Neural-network predictions (not first-principles results):

| crystal | space group | functional | optical anisotropy Δn (589 nm) |
|---|---|---|---|
| Br6KRuTl | #163 | ML-r2SCAN+rVV10 shifted to the HSE06 gap | 0.40 |
| AsO3Rb | #38 | ML-r2SCAN shifted to the HSE06 gap | 0.058 |
| Br3K2Na | #71 | ML-r2SCAN+rVV10 shifted to the HSE06 gap | 0.0021 |
| Ca2TiO4 | Fddd | ML-r2SCAN shifted to the HSE06 gap | 0.068 |
| F6H3Ni | #2 | ML-r2SCAN+U+rVV10 shifted to the HSE06 gap | 0.27 |
| KSrCrF6 | P21/m | ML-r2SCAN+U shifted to the HSE06 gap | 0.0143 |
| Ca3Al2ZnIn6Sn4Sb16 | P21/c | ML-r2SCAN+rVV10 shifted to the HSE06 gap | 0.41 |
| AgGeSe4Tl | #82 | ML-r2SCAN+rVV10 shifted to the HSE06 gap | 0.124 |
| B4FrH16Y | #111 | ML-r2SCAN+rVV10 shifted to the HSE06 gap | 0.0061 |
| Cl6CuFr2Mg | #164 | ML-r2SCAN+U+rVV10 shifted to the HSE06 gap | 0.182 |
| LaAgZnAs2 | P3m1 | ML-r2SCAN shifted to the HSE06 gap | 0.30 |
| Li4Sr2MgSi2N6 | C2/m | ML-r2SCAN shifted to the HSE06 gap | 0.066 |
| BiLaO2Se | #11 | ML-r2SCAN shifted to the HSE06 gap | 0.181 |
| BrH2La | #166 | ML-r2SCAN+rVV10 shifted to the HSE06 gap | 0.113 |
| KZnInP2 | C2/m | ML-r2SCAN+rVV10 shifted to the HSE06 gap | 0.52 |
| CoCs3F7 | #8 | ML-r2SCAN+U shifted to the HSE06 gap | 0.030 |
| C6H5SrO2S3 | #15 | ML-r2SCAN+rVV10 shifted to the HSE06 gap | 0.51 |
| C5HIClN3Se | #14 | ML-r2SCAN+rVV10 shifted to the HSE06 gap | 0.93 |
| Ce2CoO6Rb2 | #12 | ML-r2SCAN+U shifted to the HSE06 gap | 0.231 |
| C6H6FeSb4S2 | P21/c | ML-r2SCAN+rVV10 shifted to the HSE06 gap | 0.47 |
| Br2Ge6H10S2 | #2 | ML-r2SCAN+rVV10 shifted to the HSE06 gap | 0.243 |
| LaRb2Se4Y | #5 | ML-r2SCAN+rVV10 shifted to the HSE06 gap | 0.146 |
| AsH5C8N | #10 | ML-r2SCAN+rVV10 shifted to the HSE06 gap | 0.41 |
| BaN2S | #64 | ML-r2SCAN shifted to the HSE06 gap | 0.49 |